Machine-learning estimates:

With ML-DFT-r2SCAN, we obtain for the Si₃ZnO (130) surface (Cmcm, no. 63) a WF of 4.5 eV. Calculations on bilayer CaSb2S4 with ML-r²SCAN+rVV10 (remark: this method failed a lab check) yield an ideal work of separation of 0.30 J/m². With ML-DFT-r2SCAN, we obtain for amorphous Ga-Ge-Te (40 at.% Ge and 14 at.% Te, balance Ga) (remark: a learned potential made the glass) a static dielectric constant ε_0 of 21. With ML-DFT-r2SCAN, we obtain for Zr2Ti6Se7S (R3) a plasma energy ħω_p of 1.4 eV.